# A fitted model's guesses (not simulated directly)

compound	symmetry	case	theory	remark	result
LuFeTeO₆	P2₁	-	ML-r2SCAN meta-GGA	-	high-frequency dielectric constant ε∞ (r2SCAN) 4.63
ZnNi3O7	Pnma	-	ML-r2SCAN+U	-	effective mass (holes) 4.8 m₀
Ga-La-O-N glass (cation ratio Ga:La = 56:44, N/(N+O) = 0.27)	-	-	ML-r2SCAN meta-GGA	a learned potential made the glass	form. energy -2.32 eV per atom
Pnnm FeP₂(101)/F-43m BeTe(110) heterojunction	-	-	ML-r2SCAN+rVV10 with HSE06 band edges	-	valence band lineup (FeP₂ measured from BeTe) 0.03 eV
Y₂Hf₆Si₈Ag₂Pt₃	P3	-	ML-r2SCAN meta-GGA	-	formation energy from the elements -0.86 eV per atom
U3Cu5S2Cl20O10	P-4m2	-	ML-HSE06, on the structure from r2SCAN	-	electronic contribution to the relative permittivity at the HSE06 level 3.00
Y₃Ti₆Ni₃Bi₈	Fm-3m	-	ML-HSE06 hybrid DFT	-	estimated Eg 0.00 eV
SiCH2	P3m1	C and H on each other's sites, charge: 0	ML-r2SCAN meta-GGA	-	E_f (close antisite pair) 1.50 eV
Ti–Se–S glass (74 at.% Ti, 23 at.% Se and 3 at.% S)	-	-	ML-r2SCAN with HSE06's shift	a learned potential made the glass; this method failed a lab check	estimated optical band gap (Tauc) 2.95 eV
SrIrO₃	Pbam	-	ML-r2SCAN+rVV10	-	bulk modulus B 180 GPa
Y₅Al₃C₄	P4/mbm	-	ML-r2SCAN+rVV10	-	bulk modulus B 108 GPa
NaCa₂O₄	Pmmn	-	ML-r2SCAN, quasi-harmonic to first order	-	r2SCAN-calculated average linear thermal expansivity at T = 300 K 18.3 ppm/°C